{"formula": "amorphous Hf–La–O–N (21.6 at.% Hf, 15.6 at.% La, 55.3 at.% O and 7.5 at.% N)", "xc": "ML-r2SCAN+rVV10", "remark": "a learned potential made the glass", "Young's modulus [GPa]": 110}
{"formula": "Zn2Pd9Bi", "sg": "P4/mmm", "xc": "ML-r2SCAN meta-GGA", "formation energy [eV/atom]": -0.27}
{"formula": "Ba4Sb5Ag", "sg": "Amm2", "case": "(011) surface", "xc": "ML-DFT (PBEsol)", "surface energy [J/m2]": 0.49}
{"formula": "Nb3Au2/gallium nitride (0001) Schottky junction", "xc": "ML-r2SCAN with HSE06 band edges", "remark": "this method failed a lab check", "electron barrier [eV]": 0.62}
{"formula": "germanium/Si0.28125Ge0.59375Sn0.125 heterojunction grown on Si0.15625Ge0.84375(001)", "xc": "ML-HSE06+SOC", "remark": "this method failed a lab check", "electron barrier from the first layer into the second [eV]": -0.02}
{"formula": "Ti2NbAl", "sg": "Fm-3m", "xc": "ML-r2SCAN meta-GGA", "shear modulus [GPa]": 48.6}
{"formula": "Zr8CuSb2", "sg": "C2/m", "xc": "ML-r2SCAN meta-GGA", "formation energy [eV/atom]": -0.37}
{"formula": "double-layer Mn3Te4", "xc": "ML-r2SCAN+rVV10", "remark": "this method failed a lab check", "work of separation [J/m²]": 0.505}
{"formula": "crystalline Mo3HfC4 on amorphous ZrO2", "xc": "ML-r2SCAN meta-GGA", "remark": "a learned potential made the glass; this method failed a lab check", "effective work function [eV]": 4.10}
{"formula": "amorphous SiC:H (56 at.% Si, 16 at.% C and 28 at.% H, mass density 2.097 g cm⁻³)", "xc": "ML-r2SCAN meta-GGA", "remark": "a learned potential made the glass", "static dielectric constant": 12.3}
{"formula": "a-Ta0.7In0.3O2.2 in contact with gallium nitride", "xc": "ML-r2SCAN with hybrid band edges", "remark": "a learned potential made the glass; this method failed a lab check", "electron barrier [eV]": 0.92}
{"formula": "amorphous Hf20.3Si9.1La2.7Ge1.7O66.2", "xc": "ML-r2SCAN+rVV10", "remark": "a learned potential made the glass", "density [g/cm³]": 6.94}